# Properties predicted by machine learning (not first-principles results)

ML-DD-RSH-CAM predicts that interstitial Cu in NaSbF6 (space group R-3) (remark: further charges may be stable) has a transition level above valence band (+1/0) of 8.97 eV.
ML-r²SCAN with HSE06 band edges predicts that an O vacancy in monoclinic Ba3LaAlGeO8 (space group Pc, no. 7) (remark: further charges may be stable) has a transition level above valence band (+1/0) of 3.02 eV.
ML-r²SCAN+rVV10 with HSE06 band edges predicts that substitutional La on the Ca site in trigonal Ca2Bi2Se5 (space group P-3m1, no. 164) (remark: further charges may be stable) has a transition level above valence band (+1/0) of 1.42 eV.
ML-HSE gives substitutional F on the S site in triclinic AuPS4 (space group P-1, no. 2) (remark: further charges may be stable) a transition level above valence band (+1/0) of 0.50 eV.
ML-r²SCAN with HSE06 band edges predicts that substitutional Au on the Ba site in orthorhombic Ba2Sn (space group Pnma, no. 62) (remark: further charges may be stable) has a transition level above valence band (+1/0) of 0.02 eV.
ML-HSE gives substitutional Dy on the Zn site in orthorhombic ordered Mg0.75Zn0.25Se (space group Pmn2_1, no. 31) (remark: further charges may be stable; 4f levels left out) a transition level above valence band (+1/0) of 3.29 eV.
ML-HSE gives I on S's site in BaS3 (space group P-421m) (remark: further charges may be stable) a transition level above valence band (+1/0) of 0.93 eV.
ML-r²SCAN+rVV10 with HSE06 band edges predicts that In on Cd's site in Cd3Te2Se (space group Cc) (remark: further charges may be stable) has a transition level above valence band (+1/0) of 1.47 eV.